Formula  Symmetry  Theory  Stiffness matrix element C12 [GPa]
orthorhombic AsTe2H  P212121, #19  ML-DFT (r2SCAN)  7
orthorhombic CaAl4O7  Pmn21, #31  ML-DFT (r2SCAN)  14
Tm4CoNi2Te12  Ibam  ML-DFT (r2SCAN)  34
rhombohedral FeCo3C12  R-3, #148  ML-DFT (r2SCAN)  136
C12H13NO5  P-1  ML-r2SCAN+rVV10  10
rhombohedral Rh3PtSn2  R-3, #148  ML-DFT (r2SCAN)  164
CaFePdZn5  Imm2  ML-DFT (r2SCAN)  57
tetragonal CaAlLi  P4/nmm, #129  ML-DFT (r2SCAN)  17